## PS2 (R-3), (10-11) surface
ML-r2SCAN meta-GGA results
isotropic surface stress f (tensile positive): -0.01 N/m